Estimated by a model fitted to DFT

Q: What does ML-estimated r²SCAN+rVV10 give for MoB(001) grown on ScRh$_{3}$(110)?
A: The interface separation energy is 4.8 J/m².

Q: What does ML-estimated r²SCAN+rVV10 give for CaO$_{2}$(001) grown on TlBr(110)?
A: The interface separation energy is 0.4 J/m².

Q: What does ML-estimated r²SCAN+rVV10 give for Ca$_{2}$PI(0001) grown on RbLuSe$_{2}$(0001)?
A: The interface separation energy is 0.2 J/m².

Q: What does ML-estimated r²SCAN+rVV10 give for Pb$_{2}$ZrTiO$_{6}$(110) [perovskite (100)] grown on BaSnO$_{3}$(100)?
A: The interface separation energy is 2.7 J/m².

Task: estimate the ML-estimated r²SCAN+rVV10 result for CdCN$_{2}$(01-12) grown on Sc$_{2}$S$_{3}$(001).
Answer: interface separation energy 1.3 J/m²

Task: estimate the ML-estimated r²SCAN+rVV10 result for Al$_{3}$Sc(111) bonded to TaN-terminated Ta$_{2}$N(11−21) (remark: this method has passed no lab check, and failed one on pairs that react).
Answer: work of interfacial separation per unit area 3.1 J/m²

Task: estimate the ML-estimated r²SCAN+rVV10 result for I41md NbAs(101) on F-43m AlSb(110) (remark: this method failed a lab check: work of separation).
Answer: interface separation energy 1.7 J/m²

Q: What does ML-estimated r²SCAN+rVV10 give for Ir(110) grown on Th$_{3}$N$_{4}$(01-15) (remark: this method failed a lab check: work of separation)?
A: The interface separation energy is 2.7 J/m².